{"formula": "melt-quenched amorphous 36.1Nb2O5·63.9TiO2", "xc": "ML-r2SCAN+rVV10", "remark": "a learned potential made the glass", "mass per unit volume [g/cm³]": 4.22}
{"formula": "ZnHgPt", "sg": "#127", "xc": "ML-HSE06 hybrid DFT", "predicted band gap E_g [eV]": 0.00}
{"formula": "Fd-3m ZrMo2(100) on P63/mmc LiNbO2(0001)", "xc": "ML-r2SCAN+rVV10", "remark": "this method failed a lab check", "work of separation [J/m^2]": 1.59}
{"formula": "Ga3NiY8", "sg": "Pm-3m", "xc": "ML-r2SCAN meta-GGA", "electrical resistivity at 300 K [micro-ohm cm]": 114}
{"formula": "β-Al1.5Ga0.5O3/β-AlGaO3 heterojunction grown on β-Ga2O3(−201)", "xc": "an ML model of a dielectric-dependent hybrid + spin-orbit coupling", "remark": "this method failed a lab check", "valence-band edge of β-Al1.5Ga0.5O3 above that of β-AlGaO3 [eV]": -0.18}
{"formula": "CuNbAl2O5", "sg": "Pmmm", "xc": "ML-r2SCAN meta-GGA", "formation energy per atom [eV per atom]": -2.62}
{"formula": "amorphous SiO2/HfO2 with an oxide layer of 75% Sr and 25% Be", "xc": "ML-r2SCAN meta-GGA", "remark": "a learned potential made the glass; this method failed a lab check; the HfO2 is largely crystalline", "Vth change [V]": -0.956}
{"formula": "CdCu2SiS4", "sg": "#31", "case": "Cu-site Ho", "xc": "ML-DD-RSH-CAM", "remark": "further charges may be stable; 4f levels left out", "(0/+) thermodynamic transition level above the valence band edge [eV]": 2.28}
{"formula": "FrH", "sg": "#63", "xc": "ML-r2SCAN+rVV10", "m_e* [m_e]": 0.41}
{"formula": "Ir", "sg": "#225", "case": "dilute Sr impurity", "xc": "ML-r2SCAN meta-GGA", "E_sol relative to the pure solute element [eV]": 3.53}
{"formula": "Cs3GdMn2SBr8", "sg": "P-1", "case": "(10-2) surface", "xc": "ML-r2SCAN+rVV10", "surface energy [J/m^2]": 0.25}
{"formula": "Al5Bi3O12", "sg": "#230", "case": "H at an interstitial site, in the growth regime where the defect forms most readily", "xc": "ML-r2SCAN with HSE06 band edges", "remark": "further charges may be stable", "formation energy (E_F = E_g/2) [eV]": 1.27}
{"formula": "GaBiCaO5(130) surface", "sg": "#15", "case": "from the bulk band edges", "xc": "ML-HSE06 hybrid DFT", "ionisation energy [eV]": 7.79}
{"formula": "melt-quenched amorphous 86.5Ta2O5·5.8Nb2O5·7.7TiO2", "xc": "ML-r2SCAN+rVV10", "remark": "a learned potential made the glass", "energy of formation [eV per atom]": -3.03}
{"formula": "In0.25Ga0.75As/In0.75Al0.25As0.125P0.875 heterojunction grown on GaAs(001)", "xc": "ML-HSE06 + spin-orbit coupling", "remark": "this method failed a lab check", "valence-band edge of In0.25Ga0.75As above that of In0.75Al0.25As0.125P0.875 [eV]": 0.52}
{"formula": "ReLa3Ac3O12", "sg": "#148", "case": "300 K", "xc": "ML-r2SCAN meta-GGA", "κ_lat without phonon-isotope scattering [W m⁻¹ K⁻¹]": 2.39}
{"formula": "osmium(10-10)–monolayer tungsten disulfide interface", "xc": "ML-r2SCAN+rVV10 with HSE06 band edges", "remark": "this method failed a lab check", "n-type Schottky barrier height [eV]": 0.86}
{"formula": "SnSrNaK", "sg": "#216", "xc": "ML-r2SCAN meta-GGA", "m_e* [m_e]": 0.233}
{"formula": "URb2O2F4", "sg": "#12", "xc": "ML-r2SCAN+rVV10", "m_e* [m_e]": 45}
{"formula": "Ni5Ga3/InAlAs2(110) Schottky junction", "xc": "ML-r2SCAN meta-GGA", "interface energy per unit area [J/m^2]": 1.02}
{"formula": "PtIrRh(100) surface", "sg": "#131", "xc": "ML-r2SCAN meta-GGA", "surface energy [J/m^2]": 2.56}
{"formula": "MnP-type RhGe", "xc": "ML-PBEsol + spin-orbit coupling", "electrical resistivity at 300 K [micro-ohm cm]": 43.8}
{"formula": "IrIn15Sc12Mg(101) surface", "sg": "#139", "xc": "ML-r2SCAN meta-GGA", "surface energy [J/m^2]": 1.05}
{"formula": "GeSi2Te5", "sg": "#14", "xc": "ML-r2SCAN meta-GGA", "electronic contribution to the dielectric constant from r2SCAN": 9.2}
{"formula": "ZnCu2Al3", "sg": "Cmmm", "xc": "ML-r2SCAN meta-GGA", "ω_p [eV]": 7.61}
{"formula": "KSbTe2", "sg": "#227", "case": "Sb vacancy, in the growth regime where the defect forms most readily", "xc": "ML-r2SCAN+rVV10 with HSE06 band edges", "remark": "further charges may be stable", "formation energy (E_F = E_g/2) [eV]": 0.66}
{"formula": "film of zirconium triselenide (001) on indium monoselenide (0001) (P63/mmc)", "xc": "ML-r2SCAN+rVV10 with HSE06 band edges", "valence-band edge of ZrSe3 above that of InSe [eV]": -0.11}
{"formula": "ThK4O4(101) surface", "sg": "#2", "xc": "ML-r2SCAN meta-GGA", "ionisation energy [eV]": 2.55}
{"formula": "Mg2NiCa2", "sg": "#12", "xc": "ML-r2SCAN meta-GGA", "formation energy per atom [eV per atom]": -0.06}
{"formula": "melt-quenched amorphous Mg26Te20Se54", "xc": "ML-r2SCAN meta-GGA", "remark": "a learned potential made the glass", "static relative permittivity ε_r": 16.3}
{"formula": "BTeMoPSe5", "sg": "#1", "xc": "ML-r2SCAN+rVV10", "hole mass [m_e]": 1.68}
{"formula": "W3PtMg3BaO14", "sg": "#62", "xc": "ML-r2SCAN meta-GGA", "remark": "without LO-TO splitting", "top zone-centre optical mode [cm⁻¹]": 981}